Machine-learning estimates, not calculations

Cmcm HfGe2(010) on I4/m Hf5Te4(110) by estimated r²SCAN+rVV10 -> work of separation 1.68 J/m²
WC-type ZrTe(10$\bar{1}$0)/fcc Co(111) by estimated r²SCAN+rVV10 -> work of separation 1.48 J/m²
cubic TiN(100)/cubic YZn(100) by estimated r²SCAN+rVV10 -> work of separation 1.94 J/m²
P63/mmc NiSb(10-10) on Fm-3m NaF(100) by estimated r²SCAN+rVV10 (remark: this method failed a lab check: work of separation) -> work of separation 0.24 J/m²
monoclinic Cu$_{2}$SiS$_{3}$(010)/orthorhombic antiperovskite Sr$_{3}$SiO(100) by estimated r²SCAN+rVV10 -> work of separation 1.8 J/m²
CoAl(110) on OsB$_{2}$(110) by estimated r²SCAN+rVV10 (remark: this method has passed no lab check, and failed one on pairs that react) -> work of separation 4.09 J/m²
hexagonal NbB$_{2}$(0001)/hexagonal ScB$_{2}$(0001) by estimated r²SCAN+rVV10 -> work of separation 8.22 J/m²
fcc Ni(111)/tetragonal Zr$_{2}$Si(101) by estimated r²SCAN+rVV10 -> work of separation 3.78 J/m²
Fm-3m NdTe(100) on F-43m InAs(100) by estimated r²SCAN+rVV10 (remark: this method failed a lab check: work of separation) -> work of separation 1.18 J/m²
P-3m1 PtTe2(0001) on I4/mcm TiSb2(101) by estimated r²SCAN+rVV10 -> work of separation 0.73 J/m²
monoclinic Ni$_{3}$Sn$_{4}$(100)/WC-type MoP(10$\bar{1}$1) by estimated r²SCAN+rVV10 -> work of separation 3.03 J/m²
Ce(001) on polar orthorhombic hafnia-structured HfO$_{2}$(210) by estimated r²SCAN+rVV10 (remark: this method failed a lab check: a work of adhesion's change between two substrates) -> work of separation 1.82 J/m²
I41md NbP(101) on P63/mmc CuScO2(10-10) by estimated r²SCAN+rVV10 (remark: this method failed a lab check: work of separation) -> work of separation 1.42 J/m²
tetragonal YSi$_{2}$(001)/cubic Ba$_{3}$SnO(100) by estimated r²SCAN+rVV10 -> work of separation 1.64 J/m²
orthorhombic BaAu$_{2}$P$_{4}$(001)/fluorite CaF$_{2}$(111) by estimated r²SCAN+rVV10 -> work of separation 0.34 J/m²
hexagonal Zr$_{5}$Si$_{3}$(0001)/fluorite-type PrH$_{2}$(111) by estimated r²SCAN+rVV10 -> work of separation 2.01 J/m²
Sr(001) on C49-structured TiSi$_{2}$(111) by estimated r²SCAN+rVV10 (remark: this method has passed no lab check, and failed one on pairs that react) -> work of separation 1.69 J/m²
fcc Co(100)/tetragonal Mo$_{2}$B(211) by estimated r²SCAN+rVV10 -> work of separation 4.67 J/m²
TiN(001) on IrO$_{2}$(100) by estimated r²SCAN+rVV10 (remark: this method has passed no lab check, and failed one on pairs that react) -> work of separation 2.75 J/m²
P4/mmm FePt(101) on Fm-3m LuN(100) by estimated r²SCAN+rVV10 (remark: this method failed a lab check: work of separation) -> work of separation 1.66 J/m²
tetragonal AlInAs$_{2}$(100) [zincblende (110)]/orthorhombic Ca$_{2}$SnO$_{4}$(010) by estimated r²SCAN+rVV10 -> work of separation 2.11 J/m²
α-Pa(101)/chalcopyrite AgInTe$_{2}$(110) by estimated r²SCAN+rVV10 (remark: this method failed a lab check: work of separation) -> work of separation 2.05 J/m²
Cr(110) on YF$_{3}$(010) by estimated r²SCAN+rVV10 (remark: this method failed a lab check: a work of adhesion's change between two substrates) -> work of separation 0.77 J/m²
fcc Rh(100)/L10 NbIr(100) by estimated r²SCAN+rVV10 -> work of separation 5.18 J/m²